ZrO2 (Pbca), interstitial Mg, in the growth that favours it most
functional: ML-r2SCAN with HSE06 band edges
remark: further charges may be stable
formation energy with Fermi level in mid gap: 0.14 eV

Y₂ZnO₄ (C2/m, no. 12), (131) face
functional: ML-r²SCAN
ionization potential: 5.69 eV

Cs2BaOsO6 (Fm-3m), (110) surface
functional: ML-r²SCAN
ionization potential: 4.60 eV

Ge (I41/amd), dilute Ti solute
functional: ML-r²SCAN
heat of solution from its element: 0.13 eV

Mg2Fe2Ge2C (C2/m), neutral C vacancy, C-rich
functional: ML-r²SCAN
formation energy: 0.91 eV

junction between SrZr₀.₅Sn₀.₅O₃ and KNbO₃ grown on K₀.₅Ag₀.₅NbO₃(001)
functional: an ML model of a dielectric-dependent hybrid + spin-orbit coupling
remark: this method failed a lab check
electron barrier from the first layer into the second: -3.35 eV

TlHg₂Nb₃O₁₀ (Cc, no. 9)
functional: ML-HSE
electronic permittivity: 5.30

AlTaO₄(010)/MoSe₂(0001) interface
functional: ML-r2SCAN+rVV10
remark: this method failed a lab check
work of separation: 0.42 J/m²

TiZn4SiS3O18 (Cm), interstitial S
functional: ML-r2SCAN with HSE06 band edges
remark: further charges may be stable
transition level above valence band (+1/0): 2.94 eV

Pt(111) on KTaO3(110) (cubic perovskite structure)
functional: ML-r2SCAN+rVV10 with HSE06 band edges
electron barrier: 0.33 eV

B₂₅.₃Ca₁₈.₃O₅₆.₃ glass
functional: ML-r²SCAN
remark: a learned potential made the glass
static dielectric constant: 8.4

RuCuGe₄ (Cmmm, no. 65), (111) face
functional: ML-RPBE
adsorption energy of OH by RPBE: -0.18 eV

LaCuO₂(01-12) on an AgYSe₂(10-12) (P-3m1) substrate
functional: ML-r2SCAN+rVV10 with HSE06 band edges
valence offset (film less substrate): -1.41 eV

Ga₆TeAu₂O₁₅ (P2₁/c, no. 14)
functional: ML-r²SCAN
predicted band gap: 1.75 eV

Mg₁₇.₅Si₁₂Sr₈.₁Al₅.₁O₅₇.₃ glass
functional: an ML model of a learned potential
density: 3.17 g/cm³

amorphous As52Ta48 oxide
functional: ML-r²SCAN
remark: a learned potential made the glass
formation energy: -2.40 eV/atom